formula & space group & case & theory & remark & result \\
\hline
amorphous As25Ge11S64 & - & - & ML-r²SCAN+D3 & a learned potential made the glass & ΔE$_{form}$ -0.1 eV atom⁻¹ \\
glassy Zr$_{53}$C$_{47}$ (2.637 g/cm3) & - & - & ML-r²SCAN+rVV10 & a learned potential made the glass & elastic modulus 197 GPa \\
orthorhombic ordered Al$_{0.5}$Ga$_{0.5}$SiPt$_{6}$ & Cmmm & - & ML-r2SCAN meta-GGA & - & ω$_{p}$ 3.2 eV \\
HfRh–diamond(110) interface & - & - & ML-r2SCAN meta-GGA & - & interface energy E$_{int}$ 3.3 J/m² \\
SrZr$_{0.25}$Sn$_{0.75}$O$_{3}$–SrSnO$_{3}$ heterointerface, coherently strained to (001)-oriented PbTiO$_{3}$ & - & - & an ML model of a dielectric-dependent hybrid + spin-orbit coupling & this method failed a lab check & band offset CBM(SrSnO$_{3}$) − CBM(SrZr$_{0.25}$Sn$_{0.75}$O$_{3}$) -1.2 eV \\
Ag & - & dilute Ba impurity & ML-r2SCAN meta-GGA & - & solution energy relative to the elemental solute 1.1 eV \\
amorphous Ta59W41 oxide & - & - & ML-r²SCAN+rVV10 & a learned potential made the glass & volumetric mass density 6.4 g/cm^3 \\
cubic YB$_{12}$(110) contact to cubic La$_{2}$Hf$_{2}$O$_{7}$(110) & - & - & ML-r²SCAN+rVV10 with HSE06 band edges & this method failed a lab check & Schottky barrier to the conduction band 2.0 eV \\
glassy 93TiO$_{2}$-7K$_{2}$O (mol%) & - & - & ML-r²SCAN+rVV10 & a learned potential made the glass & per-atom formation energy -3.3 eV atom⁻¹ \\
triclinic NpMoO$_{4}$(OH)$_{2}$ & P$\bar{1}$ & $\mathrm{F_{O}}$ center & ML-HSE06 hybrid DFT & further charges may be stable & ε(+/0) − E$_{v}$ 1.4 eV \\
Y3Zn on amorphous Al2O3 & - & - & ML-r2SCAN meta-GGA & a learned potential made the glass; this method failed a lab check & WF_eff 3.4 eV \\
amorphous Hf51Zr34Mo15 oxide & - & - & ML-r²SCAN with HSE06's shift & a learned potential made the glass; this method failed a lab check & estimated E$_{Tauc}$ 4.0 eV \\
orthorhombic Cu$_{2}$CdPtO$_{4}$ & Cmmm & - & ML-HSE06 hybrid DFT & - & estimated bandgap energy 1.9 eV \\
Pr2Cu6P7Rh6 & P3 & - & ML-r2SCAN meta-GGA & - & ω$_{p}$ 2.5 eV \\
rhombohedral NaTmS$_{2}$(0001) grown on chalcopyrite CaGeN$_{2}$(110) & - & - & ML-r²SCAN+rVV10 with HSE06 band edges & 4f levels left out & band offset VBM(NaTmS$_{2}$) − VBM(CaGeN$_{2}$) 0.1 eV \\
Sr2YNbO6 & Fm-3m & Nb on Sr's site & ML-HSE06 hybrid DFT & further charges may be stable & ε(0/−) − E$_{v}$ 4.2 eV \\
Ba2Te2PdAu & P1 & neutral Te vacancy, Te-rich & ML-r²SCAN+rVV10 & - & E$_{f}$ 2.7 eV \\
VPt–AlGaAs$_{2}$(110) interface & - & - & ML-r2SCAN meta-GGA & - & interface energy E$_{int}$ 0.8 J/m² \\
CaF2-type NiSi$_{2}$(110) contact to tetragonal InGaSb$_{2}$(100) [zincblende (110)] & - & - & ML-r²SCAN+rVV10 with HSE06 band edges & this method failed a lab check & Schottky barrier to the conduction band -0.1 eV \\
orthorhombic Sb$_{2}$S$_{5}$ & Pccn & - & ML-HSE06 hybrid DFT & - & estimated bandgap energy 1.9 eV \\
LuInS2 & R-3m & (02-21) surface & ML-r²SCAN+rVV10 & - & valence band maximum below the vacuum level 4.7 eV \\
Al & - & dilute In impurity & ML-r2SCAN meta-GGA & - & solution energy relative to the elemental solute 0.8 eV \\
glassy 51.5Nb$_{2}$O$_{5}$-48.5ZrO$_{2}$ (mol%) & - & - & ML-r2SCAN meta-GGA & a learned potential made the glass & static relative permittivity 23 \\
Ta3Sn on GaAs(110) & - & - & ML-r2SCAN meta-GGA & - & interface energy E$_{int}$ 0.8 J/m² \\
orthorhombic BaSr$_{2}$RuO$_{5}$ & Cmc2$_{1}$ & oxygen vacancy diffusion, path: the easiest & ML-r²SCAN on a learned potential's paths & - & activation barrier for hopping 1.1 eV \\
hexagonal C & P6$_{3}$/mmc & dilute Si impurity & ML-r²SCAN+rVV10 & - & solution energy relative to the elemental solute 4.6 eV \\
orthorhombic YCoB$_{2}$O$_{6}$ & Pbcn & - & ML-r²SCAN+U & - & estimated bandgap energy 2.5 eV \\
P63/mmc MoTe2(0001) on Imm2 Cu2SnTe3(010) & - & - & ML-r²SCAN+rVV10 & this method failed a lab check & W$_{sep}$ 0.2 J/m² \\
monoclinic C$_{12}$H$_{7}$LaN$_{2}$O$_{7}$ & Cc & - & ML-r²SCAN+rVV10 & - & CBM effective mass 7 m₀ \\
tetragonal Zr$_{2}$Ta$_{2}$Ga & I4/mmm & - & ML-r2SCAN meta-GGA & - & bulk modulus K 136 GPa \\
monoclinic Rb$_{4}$As$_{2}$S$_{5}$ & Cm & - & ML-r²SCAN, averaged at 300 K, over all directions & - & direction-averaged hole mass 5 m₀ \\
ReSi–AlGaAs$_{2}$(001) interface & - & - & ML-r²SCAN with HSE06 band edges & this method failed a lab check & Schottky barrier to the conduction band 1.0 eV \\